Machine-learning estimates, not calculations

rock-salt MgO, one Li atom in an interstitial position next to substitutional Br on the O site
functional: ML-predicted HSE06
charge-neutral pair binding energy: 1.17 eV

monoclinic HfO2, Ba_Hf-V_Hf complex
functional: estimated HSE06
binding energy (positive if they attract) (Ba_Hf(-2) + v_Hf(-4) → Ba_Hf–v_Hf(-6)): -0.52 eV

wurtzite AlN, substitutional Zn on the Al sublattice paired with a Li interstitial
functional: ML-HSE06
binding energy (positive if they attract) (Zn_Al(-1) + Li_i(+1) → Zn_Al–Li_i(0)): 0.91 eV

diamond cubic Si (space group Fd-3m), C_i-Cr_i complex
functional: ML-estimated HSE06
pair binding energy (C_i(-1) + Cr_i(+1) → C_i–Cr_i(0)): 2.08 eV

4H-SiC, one P atom in place of a host Si atom directly beside substitutional N on the Si site
functional: estimated HSE06
pair binding energy (N_Si(-1) + P_Si(+1) → N_Si–P_Si(0)): 0.99 eV

zinc-blende GaSb (space group F-43m), single N atom replacing Sb paired with the Nb-on-Ga substitution at nearest-neighbour distance
functional: surrogate HSE06
binding energy (positive if they attract) (N_Sb(0) + Nb_Ga(0) → N_Sb–Nb_Ga(0)): 0.4 eV

hafnon (HfSiO4), P on Si's site next to interstitial Cu
functional: surrogate HSE06
energy released by the reaction P_Si(+1) + Cu_i(+2) → P_Si–Cu_i(+3): -0.75 eV

molybdenite (MoS2) (space group P63/mmc), Re_Mo-Zr_Mo complex
functional: ML-HSE06
binding energy of the neutral pair: 1.83 eV

α-quartz SiO2, K_i defect in the first coordination shell of O at an interstitial site
functional: ML-HSE06
energy released by the reaction K_i(+1) + O_i(-1) → K_i–O_i(0): 1.7 eV

α-Al2O3 (space group R-3c), complex of a Li_Al substitution and interstitial iron
functional: surrogate HSE06
binding energy (positive if they attract) (Li_Al(-1) + Fe_i(+3) → Li_Al–Fe_i(+2)): 2.72 eV

monoclinic ZrO2 (space group P21/c), complex of P substituting for Zr and Sc replacing a Zr atom
functional: ML-predicted HSE06
charge-neutral pair binding energy: 4.15 eV

C (space group Fd-3m), B substituting for C in the first coordination shell of the Ti_C substitutional defect
functional: ML-estimated HSE06
energy gain upon B_C(-1) + Ti_C(+1) → B_C–Ti_C(0): 1.68 eV